Surrogate-model predictions

| crystal | functional | remark | work of separation [J/m^2] |
|---|---|---|---|
| rock-salt PaAs(100)/hexagonal PdTe(101̄1) stack | ML-r²SCAN+rVV10 | - | 1.78 |
| 413 MAX phase AlTi₄N₃(0001)/tetragonal Y₂BiO₂(103) stack | ML-r²SCAN+rVV10 | - | 2.66 |
| hexagonal Na₃P(0001)/wurtzite-derived Zn₂PN₃(100) stack | ML-r²SCAN+rVV10 | - | 0.88 |
| cubic Pd₃Sn(111)/L10 NbIr(101) stack | ML-r²SCAN+rVV10 | - | 3.91 |
| Y(0001)/orthorhombic perovskite-type LaGaO₃(120) interface | ML-r²SCAN+rVV10 | this method failed a lab check: a work of adhesion's change between two substrates | 2.86 |
| Pm-3m MgAg(100) on Fm-3m Ag(111) | ML-r²SCAN+rVV10 | - | 1.97 |
| cubic ZnS(100)/tetragonal BaMoO₄(001) stack | ML-r²SCAN+rVV10 | - | 0.78 |
| P-31m Ta2N(10-10) on R-3m Y2C(10-14) | ML-r²SCAN+rVV10 | - | 2.53 |
| L12 ScRh₃(110)/trirutile Bi₂MgO₆(110) stack | ML-r²SCAN+rVV10 | this method failed a lab check: work of separation | 4.92 |
| perovskite NdScO₃(001)/cubic CdS(110) stack | ML-r²SCAN+rVV10 | - | 1.24 |
| orthorhombic Ti₉Se₂(010)/orthorhombic YGe(111) stack | ML-r²SCAN+rVV10 | - | 1.85 |
| Pb(001) on LaAlO3(10−14) (rhombohedral perovskite structure) | ML-r²SCAN+rVV10 | this method failed a lab check: a work of adhesion's change between two substrates | 0.49 |
| orthorhombic LaFeO₃(100)/monoclinic Cu₂SnS₃(010) stack | ML-r²SCAN+rVV10 | - | 1.25 |
| antiperovskite Ti₃AlN(110)/orthorhombic BaPd(010) stack | ML-r²SCAN+rVV10 | - | 1.7 |
| hexagonal Ru₂B₃(101̄0)/chalcopyrite ZnSnSb₂(110) stack | ML-r²SCAN+rVV10 | this method failed a lab check: work of separation | 1.87 |
| cubic ZnGa₂O₄(100)/tetragonal SnO(001) stack | ML-r²SCAN+rVV10 | - | 0.83 |
| orthorhombic CaZrO₃(100)/cubic Si(100) stack | ML-r²SCAN+rVV10 | - | 1.85 |
| I41/amd Sn(110) on Cmcm ZrSi2(001) | ML-r²SCAN+rVV10 | - | 1.55 |
| tetragonal Ir₃Si(001)/tetragonal PrOI(001) stack | ML-r²SCAN+rVV10 | this method failed a lab check: work of separation | 0.57 |
| orthorhombic PtSi(101)/monoclinic HfSe₃(001) stack | ML-r²SCAN+rVV10 | this method failed a lab check: work of separation | 0.86 |
| W(110) on BaF2(111) (fluorite structure) | ML-r²SCAN+rVV10 | this method failed a lab check: a work of adhesion's change between two substrates | 0.73 |
| orthorhombic SrSn(010)/orthorhombic CrB(111) stack | ML-r²SCAN+rVV10 | - | 1.43 |
| cubic MgPd(110)/orthorhombic ZrPtGe(001) stack | ML-r²SCAN+rVV10 | - | 2.79 |
| rhombohedral PdCoO₂(011̄2)/D03 LaMg₃(110) stack | ML-r²SCAN+rVV10 | - | 3.03 |